## Ga4SnSb2Te (I-42m), interstitial H
an ML model of the study of a defect (r2SCAN+rVV10, against HSE06's band edges) results
remark: further charges may be stable
energy of formation of the defect with the Fermi energy at the gap centre, in the growth limit that favours it: 1.76 eV

## Ag2CdSiTeSe3 (Cm), interstitial H (H(i))
an ML model of the study of a defect (r2SCAN+rVV10, against HSE06's band edges) results
remark: further charges may be stable
energy of formation of the defect with the Fermi energy at the gap centre, in the growth limit that favours it: 1.51 eV

## AgAuTeS3 (P21/m), O substitutional on S (O(S)), in the growth that favours it most
ML-r2SCAN+rVV10 with HSE06 band edges results
remark: further charges may be stable
defect formation energy with E_F halfway between the VBM and CBM: 1.32 eV

## niobium sulfide (NbS3) (P21/c), N substitutional on S (N(S)), in the growth that favours it most
ML-r2SCAN+rVV10 with HSE06 band edges results
remark: further charges may be stable
defect formation energy with E_F halfway between the VBM and CBM: 1.94 eV

## ruthenium telluride (RuTe2) (Pnnm), Br substitutional on Te (Br(Te)), in the growth that favours it most
ML-r2SCAN with HSE06 band edges results
remark: further charges may be stable
defect formation energy with E_F halfway between the VBM and CBM: 1.58 eV

## indium aluminum bismuth antimonide (InAl2BiSb2) (P3m1), Al-site vacancy (V(Al)), in the growth that favours it most
ML-r2SCAN+rVV10 with HSE06 band edges results
remark: further charges may be stable
defect formation energy with E_F halfway between the VBM and CBM: 1.60 eV

## ordered Si0.6Ge0.4Ag2Se3 (Pbca), Ag-site vacancy (V(Ag)), in the growth that favours it most
ML-r2SCAN+rVV10 with HSE06 band edges results
remark: further charges may be stable
defect formation energy with E_F halfway between the VBM and CBM: -0.03 eV

## zirconium selenide (ZrSe3) (P21/m), Ni substitutional on Se (Ni(Se)), in the growth that favours it most
ML-r2SCAN+rVV10 with HSE06 band edges results
remark: further charges may be stable
defect formation energy with E_F halfway between the VBM and CBM: 1.60 eV

## Sr2BiSbO6 (C2/m), Te substitutional on Sb (Te(Sb)), in the growth that favours it most
ML-r2SCAN with HSE06 band edges results
remark: further charges may be stable
defect formation energy with E_F halfway between the VBM and CBM: 0.60 eV

## GaN (P63mc), interstitial Zn, in the growth that favours it most
ML-r2SCAN with HSE06 band edges results
remark: further charges may be stable
defect formation energy with E_F halfway between the VBM and CBM: 4.33 eV

## CaSi2O2N2 (Pbcn), N-on-Si antisite defect (N(Si)), in the growth that favours it most
ML-r2SCAN with HSE06 band edges results
remark: further charges may be stable
defect formation energy with E_F halfway between the VBM and CBM: 8.01 eV

## RuSi4P4 (P1), Se substitutional on P (Se(P)), in the growth that favours it most
ML-r2SCAN with HSE06 band edges results
remark: further charges may be stable
defect formation energy with E_F halfway between the VBM and CBM: 0.69 eV

## BaPdSe (P213), interstitial Ge, in the growth that favours it most
ML-r2SCAN with HSE06 band edges results
remark: further charges may be stable
defect formation energy with E_F halfway between the VBM and CBM: 2.31 eV

## calcium indium arsenide (Ca5In2As6) (Pbam), Ge substitutional on As (Ge(As)), in the growth that favours it most
ML-r2SCAN with HSE06 band edges results
remark: further charges may be stable
defect formation energy with E_F halfway between the VBM and CBM: 0.57 eV

## BeSnAsP (I212121), C substitutional on P (C(P)), in the growth that favours it most
ML-r2SCAN with HSE06 band edges results
remark: further charges may be stable
defect formation energy with E_F halfway between the VBM and CBM: 2.13 eV

## Ba4SrSi2N6 (Fddd), O substitutional on N (O(N)), in the growth that favours it most
ML-r2SCAN with HSE06 band edges results
remark: further charges may be stable
defect formation energy with E_F halfway between the VBM and CBM: 0.03 eV

## Sr7CaCr8O32 (P1), O vacancy, in the growth that favours it most
ML-r2SCAN with HSE06 band edges results
remark: further charges may be stable
defect formation energy with E_F halfway between the VBM and CBM: -0.19 eV

## HfS2 (P63/mmc), F on S's site, in the growth that favours it most
ML-r2SCAN+rVV10 with HSE06 band edges results
remark: further charges may be stable
defect formation energy with E_F halfway between the VBM and CBM: 0.27 eV

## ordered MgSn0.5Ge0.5As2 (I-4), Se substitutional on As (Se(As)), in the growth that favours it most
ML-r2SCAN+rVV10 with HSE06 band edges results
remark: further charges may be stable
defect formation energy with E_F halfway between the VBM and CBM: 1.27 eV

## ZnGa2SiAs4 (I-42m), interstitial H (H(i)), in the growth that favours it most
ML-r2SCAN with HSE06 band edges results
remark: further charges may be stable
defect formation energy with E_F halfway between the VBM and CBM: 2.00 eV

## Ba2PtSe4 (P21/m), Pt on Se's site, in the growth that favours it most
ML-r2SCAN+rVV10 with HSE06 band edges results
remark: further charges may be stable
defect formation energy with E_F halfway between the VBM and CBM: 1.37 eV

## zinc gallium oxide (ZnGa2O4) (Fd-3m), Br substitutional on O (Br(O)), in the growth that favours it most
ML-r2SCAN with HSE06 band edges results
remark: further charges may be stable
defect formation energy with E_F halfway between the VBM and CBM: 1.40 eV

## LaSiTe3 (R-3), Si-on-La antisite defect (Si(La)), in the growth that favours it most
ML-r2SCAN+rVV10 with HSE06 band edges results
remark: further charges may be stable
defect formation energy with E_F halfway between the VBM and CBM: 1.46 eV

## HgCd2SeS2 (Cmc21), Te substitutional on Hg (Te(Hg)), in the growth that favours it most
ML-r2SCAN+rVV10 with HSE06 band edges results
remark: further charges may be stable
defect formation energy with E_F halfway between the VBM and CBM: 1.39 eV

## Hg3S2Cl2 (I213), Na substitutional on Hg (Na(Hg)), in the growth that favours it most
ML-r2SCAN+rVV10 with HSE06 band edges results
remark: further charges may be stable
defect formation energy with E_F halfway between the VBM and CBM: 0.93 eV

## RbP3O8 (P-3), As on O's site, in the growth that favours it most
ML-r2SCAN with HSE06 band edges results
remark: further charges may be stable
defect formation energy with E_F halfway between the VBM and CBM: 3.15 eV

## SrBi6O4(PO4)4 (P-1), Sn substitutional on Bi (Sn(Bi)), in the growth that favours it most
ML-r2SCAN with HSE06 band edges results
remark: further charges may be stable
defect formation energy with E_F halfway between the VBM and CBM: 1.25 eV

## BaLaAgSe2S (Cmcm), Ag-site vacancy (V(Ag)), in the growth that favours it most
ML-r2SCAN+rVV10 with HSE06 band edges results
remark: further charges may be stable
defect formation energy with E_F halfway between the VBM and CBM: 0.24 eV

## orthorhombic AgGaS2, Sc substitutional on S (Sc(S)), in the growth that favours it most
ML-r2SCAN with HSE06 band edges results
remark: further charges may be stable
defect formation energy with E_F halfway between the VBM and CBM: 3.69 eV

## Ba3ScBi3 (Cmce), Zr on Sc's site
an ML model of the study of a defect (r2SCAN+rVV10, against HSE06's band edges) results
remark: further charges may be stable
energy of formation of the defect with the Fermi energy at the gap centre, in the growth limit that favours it: 0.59 eV

## Ba2SrSeO6 (R-3), F substitutional on O (F(O)), in the growth that favours it most
ML-r2SCAN with HSE06 band edges results
remark: further charges may be stable
defect formation energy with E_F halfway between the VBM and CBM: 0.96 eV

## WTeS (P63mc), Ta substitutional on W (Ta(W)), in the growth that favours it most
ML-r2SCAN+rVV10 with HSE06 band edges results
remark: further charges may be stable
defect formation energy with E_F halfway between the VBM and CBM: -0.37 eV